{"formula": "non-crystalline (Bi2O3)0.29(PbO)0.465(BaO)0.245", "xc": "ML-r2SCAN with HSE06's shift", "remark": "a learned potential made the glass; this method failed a lab check", "predicted Tauc gap [eV]": 2.82}
{"formula": "non-crystalline (SiO2)0.83(B2O3)0.123(Al2O3)0.047", "xc": "ML-r2SCAN with HSE06's shift", "remark": "a learned potential made the glass; this method failed a lab check", "predicted Tauc gap [eV]": 7.80}
{"formula": "non-crystalline Sr27Te27Se46 (at.%)", "xc": "ML-r2SCAN with HSE06's shift", "remark": "a learned potential made the glass; this method failed a lab check", "predicted Tauc gap [eV]": 1.35}
{"formula": "non-crystalline Zr0.51Hf0.49O1.53N0.313", "xc": "ML-r2SCAN with HSE06's shift", "remark": "a learned potential made the glass; this method failed a lab check", "predicted Tauc gap [eV]": 3.82}
{"formula": "non-crystalline (Nb2O5)0.317(TiO2)0.621(Y2O3)0.062", "xc": "ML-r2SCAN with HSE06's shift", "remark": "a learned potential made the glass; this method failed a lab check", "predicted Tauc gap [eV]": 4.12}
{"formula": "amorphous Y34Si33Sr19La14 oxide", "xc": "ML-r2SCAN with HSE06's shift", "remark": "a learned potential made the glass; this method failed a lab check", "predicted Tauc gap [eV]": 5.85}
{"formula": "non-crystalline (Al2O3)0.325(TiO2)0.344(ZrO2)0.331", "xc": "ML-r2SCAN with HSE06's shift", "remark": "a learned potential made the glass; this method failed a lab check", "predicted Tauc gap [eV]": 4.38}
{"formula": "amorphous Al84Sr10Si6 oxynitride with 45% N", "xc": "ML-r2SCAN with HSE06's shift", "remark": "a learned potential made the glass; this method failed a lab check", "predicted Tauc gap [eV]": 4.28}
{"formula": "non-crystalline (Bi2O3)0.653(GeO2)0.248(ZnO)0.099", "xc": "ML-r2SCAN with HSE06's shift", "remark": "a learned potential made the glass; this method failed a lab check", "predicted Tauc gap [eV]": 3.23}
{"formula": "non-crystalline (MgO)0.606(TeO2)0.202(TiO2)0.182(Nb2O5)0.01", "xc": "ML-r2SCAN with HSE06's shift", "remark": "a learned potential made the glass; this method failed a lab check", "predicted Tauc gap [eV]": 4.11}
{"formula": "a-Zr92In4Ge4 (at.%)", "xc": "ML-r2SCAN with HSE06's shift", "remark": "a learned potential made the glass; this method failed a lab check", "predicted Tauc gap [eV]": 2.55}
{"formula": "non-crystalline (SiO2)0.732(CaO)0.237(Al2O3)0.031", "xc": "ML-r2SCAN with HSE06's shift", "remark": "a learned potential made the glass; this method failed a lab check", "predicted Tauc gap [eV]": 6.76}
{"formula": "non-crystalline Si0.57Al0.43O0.987N0.532", "xc": "ML-r2SCAN with HSE06's shift", "remark": "a learned potential made the glass; this method failed a lab check", "predicted Tauc gap [eV]": 5.37}
{"formula": "amorphous Hf77Al17Fe6 oxynitride with 70% N", "xc": "ML-r2SCAN with HSE06's shift", "remark": "a learned potential made the glass; this method failed a lab check", "predicted Tauc gap [eV]": 3.01}
{"formula": "non-crystalline In19Ge8Se73 (at.%)", "xc": "ML-r2SCAN with HSE06's shift", "remark": "a learned potential made the glass; this method failed a lab check", "predicted Tauc gap [eV]": 1.42}
{"formula": "amorphous Ti86Mg14 oxynitride with 6% N", "xc": "ML-r2SCAN with HSE06's shift", "remark": "a learned potential made the glass; this method failed a lab check", "predicted Tauc gap [eV]": 3.77}
{"formula": "non-crystalline (Al2O3)0.227(SiO2)0.393(BaO)0.38", "xc": "ML-r2SCAN with HSE06's shift", "remark": "a learned potential made the glass; this method failed a lab check", "predicted Tauc gap [eV]": 5.90}
{"formula": "amorphous Si44Al30Co26 oxide", "xc": "ML-r2SCAN with HSE06's shift", "remark": "a learned potential made the glass; this method failed a lab check", "predicted Tauc gap [eV]": 4.48}
{"formula": "non-crystalline Si0.71Ca0.29O1.002N0.472", "xc": "ML-r2SCAN with HSE06's shift", "remark": "a learned potential made the glass; this method failed a lab check", "predicted Tauc gap [eV]": 5.42}
{"formula": "amorphous Si55Zr24Hf12Ti9 oxide", "xc": "ML-r2SCAN with HSE06's shift", "remark": "a learned potential made the glass; this method failed a lab check", "predicted Tauc gap [eV]": 4.80}
{"formula": "non-crystalline (Bi2O3)0.515(BaO)0.485", "xc": "ML-r2SCAN with HSE06's shift", "remark": "a learned potential made the glass; this method failed a lab check", "predicted Tauc gap [eV]": 3.02}
{"formula": "non-crystalline (GeO2)0.536(MgO)0.433(Sc2O3)0.031", "xc": "ML-r2SCAN with HSE06's shift", "remark": "a learned potential made the glass; this method failed a lab check", "predicted Tauc gap [eV]": 4.35}
{"formula": "non-crystalline Ge51As15Te34 (at.%)", "xc": "ML-r2SCAN with HSE06's shift", "remark": "a learned potential made the glass; this method failed a lab check", "predicted Tauc gap [eV]": 0.36}
{"formula": "amorphous Ge48Se42S10", "xc": "ML-r2SCAN with HSE06's shift", "remark": "a learned potential made the glass; this method failed a lab check", "predicted Tauc gap [eV]": 0.94}
{"formula": "amorphous Ge15As11S44Te30", "xc": "ML-r2SCAN with HSE06's shift", "remark": "a learned potential made the glass; this method failed a lab check", "predicted Tauc gap [eV]": 1.16}
{"formula": "non-crystalline Ga15Ge32Te27Se26 (at.%)", "xc": "ML-r2SCAN with HSE06's shift", "remark": "a learned potential made the glass; this method failed a lab check", "predicted Tauc gap [eV]": 0.74}
{"formula": "non-crystalline Ge24As34Se42 (at.%)", "xc": "ML-r2SCAN with HSE06's shift", "remark": "a learned potential made the glass; this method failed a lab check", "predicted Tauc gap [eV]": 1.19}
{"formula": "non-crystalline Ge29Te24Se47 (at.%)", "xc": "ML-r2SCAN with HSE06's shift", "remark": "a learned potential made the glass; this method failed a lab check", "predicted Tauc gap [eV]": 1.11}
{"formula": "amorphous Si20In20Se28Te32", "xc": "ML-r2SCAN with HSE06's shift", "remark": "a learned potential made the glass; this method failed a lab check", "predicted Tauc gap [eV]": 1.22}
{"formula": "non-crystalline (B2O3)0.52(Al2O3)0.41(P2O5)0.07", "xc": "ML-r2SCAN with HSE06's shift", "remark": "a learned potential made the glass; this method failed a lab check", "predicted Tauc gap [eV]": 7.03}
{"formula": "non-crystalline Sc0.72Si0.28O0.889N0.5", "xc": "ML-r2SCAN with HSE06's shift", "remark": "a learned potential made the glass; this method failed a lab check", "predicted Tauc gap [eV]": 4.01}
{"formula": "amorphous N62Si32Al6 oxide", "xc": "ML-r2SCAN with HSE06's shift", "remark": "a learned potential made the glass; this method failed a lab check", "predicted Tauc gap [eV]": 4.72}